Values estimated by a neural network for materials that may not exist (not first-principles results).

Ag$_3$SbS$_4$ (#31), H$_{\mathrm{i}}$ defect; an ML model of the study of a defect (r2SCAN, against HSE06's band edges) (remark: further charges may be stable); formation energy of the defect with the Fermi level at mid-gap, under growth conditions that favour it: 0.96 eV
Zr$_3$Pd$_4$Zn$_2$ (#12); ML-r2SCAN, quasi-harmonic to first order; r2SCAN-calculated average linear thermal expansivity at T = 300 K: 11.5 10⁻⁶/K
Sr(O2)Cl2 (C2/m); ML-r2SCAN+rVV10; formation energy from the elements: -1.82 eV/atom
a-Zn$_{0.83}$W$_{0.17}$O$_{1.34}$; ML-r2SCAN+rVV10 (remark: a learned potential made the glass); tensile modulus: 74 GPa
RbMoF$_4$·H$_2$O (#15), (101) facet, from the bulk band edges; ML-HSE06; valence band maximum below the vacuum level: 5.38 eV
Lu$_3$Ru (#62); ML-r2SCAN; resistivity ρ at 300 K: 97 micro-ohm cm
Cs2RbTlO3 (C2/m); ML-r2SCAN; ε$_∞$: 3.55
1L-α-In$_2$Se$_3$ (tetrahedral In down) supported on Au(100); ML-r2SCAN+rVV10 with HSE06 band edges (remark: this method failed a lab check); Schottky barrier Φ$_n$: 0.42 eV
junction between In$_{0.125}$Al$_{0.6875}$Ga$_{0.1875}$N and AlN grown on GaN(0001); ML-HSE06+SOC (remark: this method failed a lab check); CBM of AlN relative to In$_{0.125}$Al$_{0.6875}$Ga$_{0.1875}$N: 1.02 eV
a-La$_{0.53}$Al$_{0.24}$Ti$_{0.23}$O$_{1.615}$; ML-r2SCAN (remark: a learned potential made the glass); static dielectric constant: 20.7
Na5WSbSe2S6 (I-4), C on Sb's site, in the growth that favours it most; ML-r2SCAN with HSE06 band edges (remark: further charges may be stable); defect formation energy with E$_F$ halfway between the VBM and CBM: 2.21 eV
Y$_6$Ge$_2$CS$_3$ (#12); ML-r2SCAN; predicted VBM–CBM gap: 0.00 eV